Within ML-r2SCAN+rVV10, orthorhombic Ba$_2$CdZn$_2$Se$_5$ [#36] is found to have an estimated VBM–CBM gap of 1.7 eV.
the LiZnVO4·H2O (010) surface [Pna2_1, orthorhombic] (from the bulk band edges) was studied in ML-r²SCAN, where its ionization energy equals 7.3 eV.
Within ML-r2SCAN+rVV10, NbSe$_2$/monolayer ZrSe$_3$ is found to have an unrelaxed separation energy per unit area of 0.3 J/m².
Within ML-HSE06 with spin–orbit coupling, the junction between Al$_{0.3125}$Ga$_{0.6875}$As$_{0.5}$P$_{0.5}$ and In$_{0.0625}$Al$_{0.9375}$As$_{0.5625}$P$_{0.4375}$ on InP(001) (remark: this method failed a lab check) is found to have an electron barrier from Al$_{0.3125}$Ga$_{0.6875}$As$_{0.5}$P$_{0.5}$ into In$_{0.0625}$Al$_{0.9375}$As$_{0.5625}$P$_{0.4375}$ of -0.1 eV.
Fd-3m La2Zr2O7(110) on P4/nmm SnO(001) was studied in ML-r2SCAN+rVV10 (remark: this method failed a lab check), where its work of separation W$_{sep}$ equals 0.2 J/m².
the junction between GaAs and In$_{0.0625}$Al$_{0.125}$Ga$_{0.8125}$As on GaAs(110) was studied in ML-HSE06 with spin–orbit coupling (remark: this method failed a lab check), where its hole barrier from GaAs into In$_{0.0625}$Al$_{0.125}$Ga$_{0.8125}$As equals 0.0 eV.
Within ML-HSE, rhombohedral Ba$_{15}$CaOs$_4$Ti$_{12}$O$_{48}$ [#160] is found to have an estimated VBM–CBM gap of 1.3 eV.
Within ML-HSE, P$_{S}$ in rhombohedral titanium disulphide (TiS$_2$) [#166] (remark: further charges may be stable) is found to have an acceptor ionization energy (-1/0) of 0.1 eV.
V$_{Se}$ in orthorhombic CaB$_4$Se$_7$ [#31] was studied in ML-HSE (remark: further charges may be stable), where its acceptor ionization energy (-1/0) equals 1.6 eV.
Within ML-HSE, Fe$_{Zr}$ in tetragonal Ba$_2$ZrO$_4$ [#139] (remark: further charges may be stable) is found to have an acceptor ionization energy (-1/0) of 1.2 eV.
Within ML-r²SCAN, the (100) orthorhombic Zr$_3$SiN surface [#63] is found to have a workfunction of 3.3 eV.
a Ti$_5$Si$_3$/AlP (110) stack was studied in ML-r²SCAN, where its interface energy per unit area equals 0.8 J/m².
Within ML-r2SCAN+rVV10 with HSE06 band edges, P63/mmc MoSe2(0001) on Fd-3m Bi2Sn2O7(110) is found to have a hole barrier from MoSe$_2$ into Bi$_2$Sn$_2$O$_7$ of 1.5 eV.
Within ML-r²SCAN, orthorhombic Zr$_5$Rh$_6$Si [#71] is found to have an estimated VBM–CBM gap of 0.0 eV.
Within ML-r2SCAN+rVV10 with HSE06 band edges, K vacancy in KBSe3 [P21/c] (in the growth that favours it most) (remark: further charges may be stable) is found to have a formation energy with the Fermi level at midgap of 0.0 eV.
Na on V's site in Zn4V2O9 [P21] was studied in ML-DD-RSH-CAM (remark: further charges may be stable), where its (0/+1) level relative to the valence band maximum equals 2.2 eV.